These calculated values have been blurred a little, so none is exact

When Ta interstitial carrying total charge +2 in LaAlO3 (rhombohedral, unpaired electrons: 1) is calculated with approximate r2SCAN, the energy barrier for diffusion (excluding formation) (in all three dimensions) is 1.61 eV.